{"formula": "Cr2NiPd9", "sg": "P4/mmm", "xc": "ML-DFT-r2SCAN", "B_0 [GPa]": 171}